Rough figures, taken from calculations and perturbed at random

crystal; space group; system; theory; remark; result
monoclinic HfO2; P21/c, #14; N_O–N_O; approximate HSE06; -; (+/2-) transition level above the valence band 2.8 eV
hexagonal GaN; -; B_Ga–V_Ga; approximate HSE06; B_Ga–v_Ga can rearrange into a lower defect; (2-/3-) triple acceptor level above the valence band 2.29 eV
wurtzite AlN; P63mc; Mg on Al's site next to Zn on Al's site; approximate HSE06; -; (0/-) acceptor level above the valence band 1.3 eV
θ-Al2O3; C2/m, #12; H_i–H_i; approximate HSE06; -; (0/2-) transition level above the valence band 5.35 eV
monoclinic Ga2O3; -; F_O–F_O; approximate HSE06; at or just beyond a band edge in HSE06; (2+/0) transition level above the valence band 4.39 eV
c-Si; -; B_Si–Ga_Si; approximate HSE06; -; (-/2-) double acceptor level above the valence band 0.63 eV
monoclinic HfO4Zr; Pc, #7; Ga_Hf–Ti_Hf, ordered arrangement of the alloy atoms; approximate HSE06; -; (-/2-) double acceptor level above the valence band 3.92 eV
4H-CSi; P63mc, #186; B_C–S_C; approximate HSE06; -; (+/0) donor level above the valence band 2.9 eV